Estimates, from a fitted model

Typical ML-estimated formation energy of K2UMo4SnO18: -2.20 eV/atom

The ML-estimated formation enthalpy shown by U5Sn4 is -0.33 eV/atom.